Approximate values: calculated results with some random noise added.

Result for O_S-Re_Mo in 2H-MoS2 (remark: the donor level of Re_Mo is probably too deep), approximate HSE level, binding energy (isolated defects minus complex) for neutral defects: about -0.4 eV.
Applied to F on O's site next to Ga on Al's site in theta-Al2O3 (C2/m), approximate HSE gives the binding energy (isolated defects minus complex) for neutral defects as about 1.06 eV.
The approximate HSE result for the binding energy (isolated defects minus complex) for neutral defects of Y_Hf-Y_Hf in zircon-type HfSiO4 is 0.35 eV.
Approximate HSE puts the binding energy (isolated defects minus complex) for neutral defects for V_Mo-V_S in molybdenite (MoS2) (P63/mmc) at about 1.92 eV.
Modelling Al_B-Be_B in hexagonal BN with approximate HSE, one finds that the binding energy (isolated defects minus complex) for neutral defects is 0.6 eV.
Next is Si on Sb's site next to Te on Sb's site in zinc-blende GaSb (F-43m), where approximate HSE puts the binding energy (isolated defects minus complex) for neutral defects at about 1.10 eV.
Approximate HSE puts the binding energy (isolated defects minus complex) for neutral defects for C_Ge-O_i in diamond-cubic Ge (Fd-3m) at about 0.2 eV.
With the approximate HSE functional, the binding energy (isolated defects minus complex) for neutral defects for Se on P's site next to interstitial H in zinc-blende InP (F-43m) works out to 0.7 eV.
In the case of Nb_Ti-V_Ti in tetragonal SrTiO3 (remark: sensitive to the host's soft mode; the perfect host can distort, which the reference lacks; the host may rearrange around Nb_Ti–v_Ti(0); Nb_Ti–v_Ti can rearrange into a lower defect; the host may rearrange around v_Ti(0); v_Ti can rearrange into a lower defect), the binding energy (isolated defects minus complex) for neutral defects from approximate HSE is about 2.19 eV.
The table lists the approximate HSE binding energy (isolated defects minus complex) for neutral defects for C_N-V_B in hexagonal BN (remark: C_N–v_B(0) can rearrange into a lower defect; C_N–v_B can rearrange into a lower defect; v_B can rearrange into a lower defect) as about 2.3 eV.
Question: For Mg_Zn-Sn_Zn in wurtzite ZnO, what is the binding energy (isolated defects minus complex) for neutral defects in approximate HSE? Answer: about 0.24 eV.
Approximate HSE predicts the binding energy (isolated defects minus complex) for neutral defects for Ta_Hf-Y_Hf in hafnium zirconium oxide HfZrO4 (Pc, an ordered alloy) to be 4.78 eV.
Q: What is the approximate HSE binding energy (isolated defects minus complex) for neutral defects for Si_Al-Si_Al in wurtzite AlN? A: 0.85 eV.
Modelling W_Hf-V_O in hafnium zirconium oxide HfZrO4 (Pc, an ordered alloy) with approximate HSE, one finds that the binding energy (isolated defects minus complex) for neutral defects is 0.76 eV.
The table lists the approximate HSE binding energy (isolated defects minus complex) for neutral defects for V_Si-F_i in diamond cubic Si as about 2.93 eV.
The approximate HSE functional places the binding energy (isolated defects minus complex) for neutral defects for Mn_Ga-Si_Ga in wurtzite GaN at about 2.6 eV.
The approximate HSE binding energy (isolated defects minus complex) for neutral defects for C_O-F_i in m-ZrO2 (remark: C_O–F_i(0) can rearrange into a lower defect; the host may rearrange around C_O–F_i(0); C_O–F_i can rearrange into a lower defect; the host may rearrange around F_i(0); F_i can rearrange into a lower defect) is about 3.1 eV.
The binding energy (isolated defects minus complex) for neutral defects that approximate HSE assigns to V_Hf-H_i in monoclinic HfO2 (P21/c) (remark: the host may rearrange around v_Hf–H_i(0); the host may rearrange around v_Hf(0)) is about 5.37 eV.
